Machine-learning estimates, not calculations

[estimated r²SCAN+rVV10] monoclinic TaTe2(20-1) on cubic LaPb3(100): work of separation = 1.17 J/m²
[estimated r²SCAN+rVV10] orthorhombic VB(111) on cubic Ir(110): work of separation = 5.27 J/m²